Predictions of a model fitted to DFT:

- NbRh/CdS (000-1) interface: ML-r2SCAN interfacial energy 0.18 J/m^2
- Ni2Ga3/Si (111) interface: ML-r2SCAN interfacial energy 0.75 J/m^2
- Sc5Si3/InAlP2 (110) interface: ML-r2SCAN interfacial energy -0.50 J/m^2
- LaZn4/GaN (000-1) interface: ML-r2SCAN interfacial energy 0.94 J/m^2
- Yb3Si5/ZnS (001) interface: ML-r2SCAN interfacial energy -0.47 J/m^2
- PdCu3 on AlAs(001): ML-r2SCAN interfacial energy 0.68 J/m^2
- Ti3Rh5/InGaP2 (001) interface: ML-r2SCAN interfacial energy 0.40 J/m^2
- V3Sb/GaN (0001) interface: ML-r2SCAN interfacial energy 1.02 J/m^2
- ScCu/AlN (0001) interface: ML-r2SCAN interfacial energy 1.18 J/m^2
- MgY on β-Ga2O3(100): ML-r2SCAN interfacial energy -6.06 J/m^2
- RhSi on β-Ga2O3(100): ML-r2SCAN interfacial energy 1.16 J/m^2
- Mg2Y on GaAs(110): ML-r2SCAN interfacial energy -1.25 J/m^2
- Mo3Si/GaN (0001) interface: ML-r2SCAN interfacial energy 1.86 J/m^2
- Zr5Si3 on 6H-SiC(0001): ML-r2SCAN interfacial energy 1.83 J/m^2
- YRh5/CdZnTe2 (001) interface: ML-r2SCAN interfacial energy -0.33 J/m^2
- TiN on InGaP2(001): ML-r2SCAN interfacial energy 1.54 J/m^2